Approximate values from a learned model for possibly hypothetical materials (not calculations):

compound  symmetry  method  shear modulus [GPa]
Cs2Mg9Si3B2O22  P-1  ML-r²SCAN  32.9